Ca4HfZr2TiS12 in Pm by ML-r2SCAN => electronic permittivity 8.2